Estimates, from a fitted model

Table. ML-estimated second-order elastic constant C33 [GPa].
BeScGe4N7 (P63mc): 360
VBi5O10: 140
La3Ge8: 120
Ta0.2Nb0.8Si2: 470
K2.03Li1.97H8N4: 48
CaAg2O2: 180
Cr2LiK3O8: 56
TbCo2Mo2N: 330
BiErO4: 230
CuPbSe2: 70
HoSr2B2C: 110
Fe2Te0.98Se2.02: 65
Se0.98S0.02: 76
Sr0.007Ca0.028Zr0.035Al0.93N: 320
SrSiF6 (strontium hexafluorosilicate): 120